an ML model of a learned potential gives amorphous Sr-doped Ga2O3 (13 cation % Sr) a density of 4.24 g/cm³. ML-HSE06 + spin-orbit coupling gives Al0.4375Ga0.5625As0.625Sb0.375/Al0.625Ga0.375As0.375Sb0.625 on InSb(001) (remark: this method failed a lab check) an electron barrier from the first layer into the second of 0.42 eV. ML-r2SCAN with HSE06 band edges gives a substitutional Mo impurity at the Nb site in Ca2YNbO6 (P21/c) (remark: further charges may be stable) a transition level above valence band (0/-1) of 4.20 eV. ML-HSE06 + spin-orbit coupling gives the GaAsSb (75% Sb)/In0.4375Ga0.5625As0.9375P0.0625 interface, coherently strained to (110)-oriented GaAs (remark: this method failed a lab check) a hole barrier from the first layer into the second of 0.77 eV. ML-r2SCAN+rVV10 predicts that Tl2CaThSe4 (P2/m) has a hole mass of 0.40 m_e. ML-r2SCAN+rVV10 with HSE06 band edges predicts that P63/mmc MoTe2(0001)/Amm2 BaTiO3(100), fit 2 has a valence offset (film less substrate) of 2.01 eV. ML-DFT (r2SCAN) gives a TiFe2Ga/Si(110) Schottky contact, with Sn segregation an interface energy of 0.68 J/m². ML-DFT (r2SCAN) gives MnGe (manganese monogermanide) (Cmcm) a plasma frequency of 4.15 eV. ML-DFT (r2SCAN) gives Sc12Sb7Te21 (R3m) a shear modulus of 22.8 GPa. ML-r2SCAN+rVV10 predicts that Mg3Fe2Ag2P2S8 (R3) has a shear modulus of 20.8 GPa. ML-DFT (r2SCAN) gives Mg15In (P-6m2) a bulk modulus of 41.1 GPa. ML-DFT (r2SCAN) predicts that Y5Mo2O12 (C2/m) has a shear modulus of 77 GPa. ML-r2SCAN+rVV10 predicts that BaLaCuS3 (Pnma) has a mean electron effective mass of 0.76 m_e. ML-DFT (r2SCAN) gives a (131)-oriented HfRhGa4 surface (Cmcm) a work function of 4.44 eV. ML-r2SCAN with HSE06 band edges predicts that an interstitial I atom in LaGaCO (P63mc) (under the most favorable growth conditions for the defect) (remark: further charges may be stable) has a formation energy with Fermi level in mid gap of 6.92 eV. ML-DFT (r2SCAN) predicts that Mo in Co at 900 K has a free energy of segregation to grain boundaries of -0.27 eV.